# Estimates from a network trained on simulations for materials that may not exist

[ML-hybrid DFT (HSE06)] Cs3Rb3Pa2S16 (I-42m): energy of formation = -1.13 eV/atom
[ML-G0W0 with spin-orbit coupling] NaY2PaS6 (R-3): predicted band gap = 3.76 eV
[ML-r²SCAN with HSE06 band edges] Zr2N2Te (C2/c), Ce on the Zr site, Δμ at the growth limit of lowest defect ΔHf (remark: further charges may be stable): formation energy with Fermi level in mid gap = 0.71 eV
[ML-HSE06 + SOC] junction between InAsSb (Sb content 18.75%) and In0.6875Al0.3125As0.5Sb0.5 grown on Al0.125Ga0.875Sb(001) (remark: this method failed a lab check): hole barrier from the first layer into the second = -0.06 eV
[ML-r²SCAN+rVV10] MnGeO4 (R3m): energy of formation = -1.85 eV/atom
[ML-hybrid DFT (HSE06)] AlTaS4 (Cc): predicted band gap = 1.10 eV
[ML-r²SCAN+rVV10] Bi2Te3 (0001) deposited on FeP2 (010) (remark: this method failed a lab check): work of separation = 0.45 J/m²
[ML-r²SCAN+rVV10] K3CeAs6Se12 (P-3): mean lattice thermal conductivity with one isotope of each element at 300 K by the Boltzmann equation in r2SCAN = 0.48 W/(m K)
[ML-DFT (r2SCAN)] a-Si0.59Al0.29Y0.12O1.113N0.455 (remark: a learned potential made the glass): formation energy = -2.47 eV/atom
[ML-DFT (r2SCAN)] LiTaO3(0001) slab (R-3): ionization energy = 6.87 eV
[ML-DFT (r2SCAN)] Li2CdNpF8(001) slab (I-4): adsorption energy of S by r2SCAN = 0.81 eV
[ML-hybrid DFT (HSE06)] MgMoN2 (P63/mmc), Al on Mg's site (remark: further charges may be stable): transition level above valence band (0/-1) = 1.16 eV